Formula & Space group & Method & Result \\
\hline
Sn$_6$MgBa & P4/mmm, #123 & ML-r2SCAN, from the Fermi surface & average plasma frequency 4.97 eV \\
uranyl molybdate & P1, #1 & ML-r2SCAN+U & electronic part of the relative permittivity (ε$_{el}$) 4.38 \\